Properties predicted by machine learning for known or invented materials:

| compound | symmetry | method | remark | result |
|---|---|---|---|---|
| a-Mg-Si-La-O-N (cation ratio Mg:Si:La = 54:31:15, N/(N+O) = 0.37) | - | ML-HSE06 hybrid DFT | a learned potential made the glass | predicted gap with tail states 3.7 eV |
| a-SiTaAlOx (Si:Ta:Al = 58:36:6) | - | ML-HSE06 hybrid DFT | a learned potential made the glass | predicted gap with tail states 5.1 eV |
| Rb₃Ti₂Br₉ | Cmc2₁ | ML-r2SCAN+U | - | formation energy -1.7 eV/atom |
| α-Ga₂O₃(0001) contacted by ScPt | - | ML-r2SCAN with HSE06 band edges | this method failed a lab check | electron barrier 0.1 eV |